| Crystal | Space group | Case | Functional | E_f [eV] |
|---|---|---|---|---|
| strontium sulfate (SrSO₄) | P2₁/c | neutral vacancy on the strontium sublattice, μ_Sr at the Sr-rich limit | ML-DFT-r2SCAN | 12.43 |